Formula  Symmetry  Theory  Bulk modulus [GPa]
Li6Dy2S5  No. 2  ML-r2SCAN  55
SrAg3GaSe4  No. 111  ML-r2SCAN  49.5